Estimates from a network trained on simulations for known or invented materials (not simulated directly)

cubic Ga1 Hf1 Ru2 (Fm-3m, No. 225) by ML-r2SCAN meta-GGA (remark: probably metallic, and in good metals electrons carry most of the heat) → κph,min 0.9 W/mK
cubic Ag13 Ba1 (Fm-3c, No. 226) by ML-r2SCAN meta-GGA (remark: probably metallic, and in good metals electrons carry most of the heat) → κph,min 0.51 W/mK